This document contains no calculations or measurements, only machine-learned estimates of what each named method would give. Some random noise has been added.

[ML-HSE06] The neutral-pair binding energy (positive when the pair is more stable than its separate neutral parts) for Hf at an interstitial site with an extra N atom between lattice sites as its nearest neighbour in germanium is 3.0 eV.
For a system consisting of AgMg(110) on LaScO3(100) (orthorhombic perovskite structure) with an amount of C equivalent to 0.42 ML trapped beneath the film (remark: not checked against measurements), the ML-r2SCAN relaxed film-substrate work of separation is 1.0 J/m2.
Property: pair binding energy (neutral charge states, negative if unbound); system: a single Sb atom replacing O directly beside the F-on-O substitution in SnO (P4/nmm); ML-HSE06 value: about 0.7 eV.
According to ML-r2SCAN, the segregation energy (negative when the best interface site is more stable than a site inside the semiconductor) for an interstitial Zr atom sitting between the ErSb film and the Si(110) surface (remark: an idealized interface) equals about -2.7 eV.
Here the interface segregation energy (lowest-energy interface site minus semiconductor bulk site) for In at a site normally held by Si at the boundary between Si(001) and a film of Na (remark: an idealized interface) is given by ML-r2SCAN as -1.3 eV.
The ML-HSE06 prediction for the binding energy (cost of moving the two defects far apart, all species neutral) of a complex of an interstitial Mn atom and substitutional Si on the As site at nearest-neighbour separation in BAs is 2.01 eV.
The ML-HSE06 number for the binding energy of the added interstitial of an interstitial Al atom attached to a vacant site bordered by two Se in substitutional positions in silicon (remark: all defects neutral) is 3.91 eV.
If ML-r2SCAN+rVV10 is used for a layer of In(101) on a substrate of aluminium diboride-type MgB2(10-11) with 1.14 ML of S sandwiched between them (remark: this method has passed no lab check, and failed one on pairs that react), the resulting relaxed adhesion energy (work per area to split the interface, minimized over which surface keeps the impurity) is about 1.57 J/m².
Turning to substitutional Be on the Si site at the plane of contact between Ti3Au and Si(001) (remark: an idealized interface), the ML-r2SCAN interface segregation energy (referenced to the dopant inside the semiconductor, negative if the best interface site attracts it) amounts to -2.1 eV.
The ML-r2SCAN prediction for the segregation energy (best interface site versus semiconductor bulk, negative values favour pile-up) of the Se-on-Si substitution sitting between the CaGe film and the Si(110) surface (remark: an idealized interface) is about -2.1 eV.
For the film-substrate work of separation (including relaxation, with the impurity remaining on the surface where it is more stable) of the interface between Ir(111) and wolframite-type MgWO4(010) containing 8.0e14 Cr atoms per square centimetre (remark: not checked against measurements), ML-r2SCAN yields 1.50 J/m².
Question: For the Au_i defect at the interface between WSi2 and Ge(110) (remark: an idealized interface), what is the segregation energy (negative when the best interface site is more stable than a site inside the semiconductor) in ML-r2SCAN? Answer: -2.4 eV.
For N occupying one Si site in the interfacial region of V2B3/Si(001) (remark: an idealized interface), we find the ML-r2SCAN interface segregation energy (lowest-energy interface site minus semiconductor bulk site) to be -3.6 eV.
In this work, the neutral-pair binding energy for a defect pair in BN (F-43m) with the B monovacancy next to a single Ba atom replacing B at the ML-HSE06 level is 3.3 eV.
